These calculated values have been blurred a little, so none is exact

Task: estimate the approximate r²SCAN result for interstitial Mo (Mo<sub>i</sub>) diffusion in boron nitride (space group P6<sub>3</sub>/mmc) (hexagonal, q=+2, unpaired electrons: 2).
Answer: migration barrier (within the (0 0 1) plane) 1.64 eV